Estimated by a model fitted to DFT

## 4H-SiC, Mg_Si-F_i pair
surrogate HSE06 results
binding energy (positive if they attract) (between neutral defects): 3.21 eV